Machine-learning estimates, not calculations

P4/mmm TiAl(110) on Pm-3m CoAl(110) by estimated r2SCAN+rVV10 -> work of separation 3.63 J/m²